# Values estimated by a neural network for possibly hypothetical materials (not first-principles results)

Crystal	Symmetry	Theory	A^U
AgH34C9N11	P2/m	ML-r²SCAN+rVV10	2.2
Gd2CuNaO4	P-6m2	ML-r²SCAN	1.7
C14H10N4O6Mn	P-1	ML-r²SCAN+rVV10	7
YLiAs2O7	P-1	ML-r²SCAN	1.3
CrB-type GaSc	-	ML-r²SCAN	0.6
BaHfAs4Pt4	P21/c	ML-r²SCAN	0.9
ZnPt6Sb	P4/mmm	ML-r²SCAN	0.21
La2RhSn2	C2/m	ML-r²SCAN	0.5